ML-r2SCAN predicts that Cd2In2SiTe4Se (space group C2) (at 300 K) has a lattice thermal conductivity κ$_L$ of 1.15 W/(m K). ML-r²SCAN+U predicts that monoclinic CoCrCl$_6$ (space group C2/m) (evaluated at temperature T = 300 K) has a lattice thermal conductivity κ$_L$ of 5.6 W/(m K).